calcium hafnate/yttrium scandate interface, strained to PrScO₃ (001) by an ML model of a dielectric-dependent hybrid + SOC (remark: this method failed a lab check) => valence band offset (CaHfO₃ relative to YScO₃) -0.61 eV
Mg₃Pd₂Cl₂F₉ (Fm-3m) by ML-r2SCAN+rVV10 => bulk modulus 86 GPa
ScHfRuAl(115) (P4mm) by ML-r²SCAN => surface energy γ 1.93 J/m^2
RuPtAl₂(001) (P4/mmm) by ML-r²SCAN => surface energy γ 2.25 J/m^2
cubic thorium monotelluride (100)/cubic Sc₄C₃(110) stack by ML-r2SCAN+rVV10 with HSE06 band edges (remark: this method failed a lab check) => Schottky barrier to the conduction band 0.55 eV
FeZr(CoO₃)₂ (R-3) by ML-r2SCAN+U => bulk modulus 202 GPa
CsTmZrSe₄ (P-1) by ML-HSE06 (remark: 4f levels left out) => estimated bandgap energy 2.06 eV
amorphous Si₂₄.₇Zr₈.₇Ca₆.₄O₃₄.₃N₂₅.₉ by ML-r2SCAN+rVV10 (remark: a learned potential made the glass) => modulus of elasticity 124 GPa
In₂AsP(001) with a ScCo overlayer by ML-r2SCAN with HSE06 band edges (remark: this method failed a lab check) => Schottky barrier to the conduction band -0.27 eV
Cr₂GaSi₂ (Immm) by ML-r²SCAN => estimated bandgap energy 0.00 eV
Sr₂Bi₃AuAl₄ (P-4m2) by ML-r²SCAN => plasma frequency 4.07 eV
LaCdNO (R-3m) by ML-r²SCAN => conduction-band effective mass 0.31 m0
Mg₂GeS₄ (I-42m) by ML-B3LYP (remark: without LO-TO splitting) => maximum zone-center phonon frequency (no LO-TO splitting) 395 1/cm
Th₂VOs₃(11-23) (R-3m) by ML-r²SCAN => electron work function 3.49 eV
cubic lithium zinc nitride (110) on a cubic triiron silicide (110) substrate by ML-r2SCAN+rVV10 (remark: this method failed a lab check) => separation work 2.42 J/m^2
RbSBr₃ (P1) by ML-r2SCAN+rVV10 => conduction-band effective mass 1.41 m0
MoTeO₆ (R-3) by ML-HSE06 (remark: without LO-TO splitting) => maximum zone-center phonon frequency (no LO-TO splitting) 970 1/cm
Al2GeO4 (Fddd), neutral O vacancy, O-rich by ML-r²SCAN => energy of formation 5.72 eV
Cu₄Al₂O (P1) by ML-r2SCAN+rVV10 => ΔE_f -0.69 eV atom⁻¹
Ba₉Sr₈Ca₂Al₆Cd₁₂ (P-62m) by ML-r²SCAN => shear elastic modulus 11.8 GPa
Hf₂Nb₆GeO₂₁ (Cm) by ML-r2SCAN+rVV10 => hole effective mass m_p* 4.8 m0
Ca2Zn2Ni8Sn (P-4m2) by ML-r²SCAN => ΔE_f -0.16 eV atom⁻¹
amorphous SiO₂/HfO₂ with a mixed-oxide dipole layer (75% Mo, 25% Ca) by ML-r²SCAN (remark: a learned potential made the glass; this method failed a lab check; the HfO2 is largely crystalline) => gate threshold voltage shift -0.419 V
La3RhPt2Sn3 (P-62m) by ML-HSE06 => estimated bandgap energy 0.00 eV
InPb (P6₃/mmc) by ML-r²SCAN => estimated bandgap energy 0.00 eV
silicon(111) with a Mg₃La overlayer, with interfacial Cl by ML-r2SCAN with HSE06 band edges (remark: this method failed a lab check) => Schottky barrier to the conduction band 0.41 eV
ScAlN2 (P63mc) by ML-r²SCAN => hole effective mass m_p* 1.28 m0
ordered GaSb₀.₇₅P₀.₂₅ (P-43m), point defect Pᵢ, optimal growth conditions for forming the defect by ML-r2SCAN+rVV10 with HSE06 band edges (remark: further charges may be stable) => E_form (E_F at midgap) 2.80 eV
La4Sc6Ni3Pd2Rh5 (C2/m) by ML-r²SCAN => estimated bandgap energy 0.00 eV
ordered Ta₀.₇₅Nb₀.₂₅Te₂(0001) (R-3m) by ML-r2SCAN+rVV10 => electron work function 4.65 eV
amorphous Al42Y26Si16Sc16 oxide by ML-r²SCAN (remark: a learned potential made the glass) => formation energy per atom -3.37 eV atom⁻¹
Ca6ZnCu3Pd14 (P63/m) by ML-r²SCAN => shear elastic modulus 34.7 GPa